Machine-learning estimates for materials that may not exist (not simulated directly):

compound; space group; case; theory; result
Pb₄Ti₈SrBa₃S₂₄; P2₁/m; -; ML-r2SCAN+rVV10; lattice contribution to the thermal conductivity at 300 K (directional average, single isotope per element, r2SCAN + BTE) 0.9 W/(m K)
tuite (Ca₃P₂O₈); -; at 300 K; ML-DFT (r2SCAN); lattice contribution to thermal conductivity in the isotopically pure limit 1.9 W/(m K)
GeSb₂Ru₃Pt₆O₂₄; P1̄; at 300 K; ML-DFT (r2SCAN); lattice contribution to thermal conductivity in the isotopically pure limit 30 W/(m K)
YLaTeSe₂; Cmcm; at 300 K; ML-DFT (r2SCAN); lattice contribution to thermal conductivity in the isotopically pure limit 2.1 W/(m K)
Ca₁₂Hf₅GePtO₂₆; Cm; -; ML-DFT (r2SCAN); lattice contribution to the thermal conductivity at 300 K (directional average, single isotope per element, r2SCAN + BTE) 2.5 W/(m K)
RbCrH₂As₂O₆; Cmc2₁; at 300 K; ML-r2SCAN+U; lattice contribution to thermal conductivity in the isotopically pure limit 1.8 W/(m K)
Ga₇ScN₈; Cm; at 300 K; ML-DFT (r2SCAN); lattice contribution to thermal conductivity in the isotopically pure limit 98 W/(m K)
FeBiO₄H; Pnma; at 300 K; ML-r2SCAN+rVV10; lattice contribution to thermal conductivity in the isotopically pure limit 4 W/(m K)
C₁₃H₁₈N₄O₃S; Cmc2₁; temperature: 300; ML-DFT (r2SCAN); lattice contribution to the thermal conductivity at 300 K (directional average, single isotope per element, r2SCAN + BTE) 1.3 W/(m K)
MgBeSe2; P3m1; at 300 K; ML-DFT (r2SCAN); lattice contribution to thermal conductivity in the isotopically pure limit 21 W/(m K)
C44H32; P-1; at 300 K; ML-DFT (r2SCAN); lattice contribution to thermal conductivity in the isotopically pure limit 2.2 W/(m K)
RuOCl₄; I4; at 300 K; ML-DFT (r2SCAN); lattice contribution to thermal conductivity in the isotopically pure limit 1.3 W/(m K)
MnCoSb₂O₆; C2/c; at 300 K; ML-r2SCAN+U; lattice contribution to thermal conductivity in the isotopically pure limit 3 W/(m K)
MgNdPO; P4/nmm; temperature: 300; ML-DFT (r2SCAN); lattice contribution to the thermal conductivity at 300 K (directional average, single isotope per element, r2SCAN + BTE) 10 W/(m K)
Ga₂Si₂O₇; C2/m; -; ML-DFT (r2SCAN); lattice contribution to the thermal conductivity at 300 K (directional average, single isotope per element, r2SCAN + BTE) 8 W/(m K)
WSc₂CaBa₄O₁₁; P1̄; -; ML-DFT (r2SCAN); lattice contribution to the thermal conductivity at 300 K (directional average, single isotope per element, r2SCAN + BTE) 2.7 W/(m K)